A fitted model's guesses for known or invented materials (not calculations).

Formula	Space group	Case	Functional	Result
LaGd₃O	#62	(100)-oriented surface	an ML model of the study of adsorption in HSE06 (starting from r²SCAN's structures)	CO adsorption energy (HSE06) -2.71 eV
Sr7Ta9Cu2O28	P2221	-	ML-DFT-r2SCAN	ΔE_f -3.07 eV per atom